Estimates for ideal, clean interfaces

Within surrogate r2SCAN+rVV10, NbAs2(001) (C2/m) deposited on Ti(10-10) (P63/mmc) is found to have a work of separation per unit area of 4.47 J m⁻².
YPt2(110) (Fd-3m) deposited on GaAs(110) (F-43m) was studied in surrogate r2SCAN+rVV10 (remark: this method failed a lab check: work of separation), where its work of separation per unit area equals 1.69 J m⁻².